(11$\bar{2}$0)-oriented Cd$_3$Sc$_2$O$_6$ surface (R$\bar{3}$c) / ML-r²SCAN / ionisation energy 5.5 eV
RbAgHfTe3 (P21/m), (10-1) surface / ML-r²SCAN / ionisation energy 2.6 eV
InAlAs (In content 37.5%)/InGaP (In content 62.5%) heterojunction on GaAs(001) / ML-HSE06 + spin-orbit coupling (remark: this method failed a lab check) / E$_v$(In$_{0.375}$Al$_{0.625}$As) - E$_v$(In$_{0.625}$Ga$_{0.375}$P) 0.2 eV
a-Co$_{79}$Fe$_{11}$B$_{10}$ / ML-r²SCAN (remark: a learned potential made the glass) / formation energy E$_f$ 0.1 eV per atom
Zn3Sn on amorphous HfO2 / ML-r²SCAN (remark: a learned potential made the glass; this method failed a lab check) / effective work function (EWF) 4.0 eV
PtAgAu$_4$ (Cmcm), neutral vacancy on the platinum sublattice, Pt-rich / ML-r²SCAN / defect formation energy 0.6 eV
amorphous SiO$_2$/HfO$_2$ stack with an oxide layer whose cations are 75% lanthanum and 25% titanium / ML-r²SCAN (remark: a learned potential made the glass; this method failed a lab check; the HfO2 is largely crystalline) / threshold-voltage change (ΔV$_{TH}$) -0.50 V
Sr2FeCrO5 (P63/mmc), (0001) surface, from the bulk band edges / ML-r²SCAN / ionisation energy 3.9 eV
Zn$_4$Hg$_2$Mg$_3$ (I4/mmm) / ML-r²SCAN / shear modulus 15 GPa
Cu$_{11}$GeTe$_{14}$P$_5$ (I$\bar{4}$2m), neutral vacancy on the phosphorus sublattice, P-rich / ML-r²SCAN / defect formation energy 1.0 eV
Si/SiGe (Ge content 40.625%) heterojunction on Si$_{0.875}$Ge$_{0.125}$(001) / ML-HSE06 + spin-orbit coupling (remark: this method failed a lab check) / E$_v$(Si) - E$_v$(Si$_{0.59375}$Ge$_{0.40625}$) -0.4 eV
Y2Zr3Ge4 (P21/c), (110) surface / an ML model of the study of adsorption in HSE06 (starting from r2SCAN's structures) / E$_{ads}$(H) from HSE06 -1.1 eV
Gd2GeI2 (P-3m1), (0001) surface / ML-r²SCAN / ionisation energy 4.7 eV
Ag$_2$Ti$_4$O$_9$ (C2/m), iron substituting for titanium / ML-r2SCAN with HSE06 band edges (remark: further charges may be stable) / donor level (+1/0) above E$_v$ 0.6 eV
bilayer CoAs2F12 / ML-r2SCAN+rVV10 (remark: this method failed a lab check) / separation work 0.25 J m-2
K8Nb2WSe12 (Cc), (10-1) surface / ML-r2SCAN+rVV10 / surface energy per unit area 0.3 J m-2
CuAu(101) on a LiAlO$_2$(100) substrate / ML-r2SCAN+rVV10 (remark: this method failed a lab check) / work of interfacial separation per unit area 0.5 J m-2
(101)-oriented PrNiSi$_2$ surface (Cmcm) / ML-r²SCAN / work function Φ 3.9 eV
Ba$_3$Ge$_2$Si$_2$Te (I$\bar{4}$2m) / ML-r2SCAN and r2SCAN+rVV10 / static dielectric constant κ 16
Ag$_{10}$S$_{13}$ (R3) / ML-r2SCAN+rVV10 / bulk elastic modulus 49 GPa
Nb$_3$IrGe$_2$C (Fd$\bar{3}$m) / ML-GGA-PBEsol / estimated VBM–CBM gap 0.0 eV
AlN (P63mc), C on N's site / ML-r2SCAN with HSE06 band edges (remark: further charges may be stable) / acceptor level (0/-1) above E$_v$ 1.8 eV
TiO2 (Fm-3m), neutral O vacancy, O-rich / ML-r²SCAN / defect formation energy 4.4 eV
PbTiO$_3$/BaTiO$_3$ heterojunction on BiInO$_3$(001) / an ML model of a dielectric-dependent hybrid + spin-orbit coupling (remark: this method failed a lab check) / E$_v$(PbTiO$_3$) - E$_v$(BaTiO$_3$) 0.7 eV